Values estimated by a neural network for real and hypothetical materials (not first-principles results)

The (001) surface of Ba3SrBi6Se13 (space group P21/m) was studied in ML-r2SCAN+rVV10, where its surface formation energy equals 0.46 J m-2. crystalline HfC in contact with HfO2 was studied in ML-DFT (r2SCAN) (remark: a learned potential made the glass; this method failed a lab check), where its effective work function equals 4.51 eV. non-crystalline zinc hafnium oxide (Hf/(Zn+Hf) = 0.42) was studied in ML-r2SCAN+rVV10 (remark: a learned potential made the glass), where its mass per unit volume equals 7.58 g/cm3. A Ga-on-Zn antisite defect in Ga2ZnO4 (space group Imma) was studied in ML-DD-RSH-CAM (remark: further charges may be stable), where its (+/0) charge transition level above the VBM equals 4.77 eV. BiNb6Ta(211) (space group Pm-3) was studied in ML-r2SCAN+rVV10, where its surface formation energy equals 2.48 J m-2. Within ML-r2SCAN+rVV10, Ga4Cd2Al2MgTe3Se9 (space group P21/c) (for T = 300 K) is found to have a lattice contribution to thermal conductivity in the isotopically pure limit of 2.33 W m-1 K-1. Cu2O7Se2(111) (space group Pba2) (from the bulk band edges) was studied in ML-r2SCAN+rVV10, where its ionization potential equals 6.82 eV. Within ML-DFT (r2SCAN), the a-SiO2/a-HfO2 heterostructure with a ternary oxide interlayer of 50 cation% Ba and 50 cation% Tc (remark: a learned potential made the glass; this method failed a lab check; the HfO2 is largely crystalline) is found to have a shift in threshold voltage of -0.876 V. Within ML-r2SCAN+rVV10, non-crystalline tantalum germanium zirconium yttrium oxide (Ge/(Ta+Ge+Zr+Y) = 0.31, Zr/(Ta+Ge+Zr+Y) = 0.19, Y/(Ta+Ge+Zr+Y) = 0.13) (remark: a learned potential made the glass) is found to have an elastic modulus (E) of 91 GPa. Within ML-DFT (r2SCAN), a neutral missing N atom in ScY4N5 (space group I4/m) (under nitrogen-rich conditions) is found to have a formation energy of 2.83 eV. MnPSe3 (space group R-3) was studied in ML-r2SCAN+rVV10, where its effective mass of electrons equals 1.24 m₀. Within ML-r2SCAN+U, Na2NiPdO4 (space group P2/m) (remark: without LO-TO splitting) is found to have a top zone-centre optical mode of 563 cm^-1. non-crystalline silicon strontium titanium oxide (Sr/(Si+Sr+Ti) = 0.33, Ti/(Si+Sr+Ti) = 0.07) was studied in ML-DFT (r2SCAN) (remark: a learned potential made the glass), where its formation energy equals -3.09 eV atom⁻¹. Within ML-DFT (r2SCAN), Pd3RhSc4 (space group P4/mmm) is found to have a free-carrier plasma frequency of 5.75 eV. Within ML-DFT (r2SCAN), CoFeAs6(001) (space group C2/m) is found to have an E_vac − EF of 4.95 eV. the Ti5Ge3/AlAs(110) metal-semiconductor junction was studied in ML-DFT (r2SCAN), where its interface energy E_int equals 0.86 J m-2. Ca5PtSi2 (space group I4/mcm) was studied in ML-DFT (r2SCAN), where its estimated bandgap energy equals 0.00 eV. Within ML-DFT (r2SCAN), Al2Nb3BO12 (space group I-4) is found to have a valence-band hole effective mass of 3.8 m₀. Interstitial Cu in BaCN2 (space group R-3m) (in the growth that favours it most) was studied in ML-r2SCAN with HSE06 band edges (remark: further charges may be stable), where its defect formation energy at mid-gap equals 2.07 eV. Ga4Zn3Ca2Si(101) (space group P-4m2) was studied in ML-DFT (r2SCAN), where its surface formation energy equals 0.93 J m-2. non-crystalline Te-Si-O (cation ratio Te:Si = 51:49) was studied in ML-r2SCAN+rVV10 (remark: a learned potential made the glass), where its formation energy equals -1.97 eV atom⁻¹. Within ML-DFT (r2SCAN), largely disordered AlRe in contact with HfO2, interfacial oxygen 7 nm⁻² (remark: a learned potential made the glass) is found to have a W_sep (unrelaxed) of 3.49 J m-2. The (310) surface of Y5GaSe4 (space group I4/m) was studied in an ML model of the study of adsorption in HSE06+D4 (starting from r2SCAN's structures), where its HSE06-D4 Ead of H equals -0.16 eV. MoAuB (space group Cmcm) was studied in ML-DFT (r2SCAN), where its free-carrier plasma frequency equals 4.62 eV.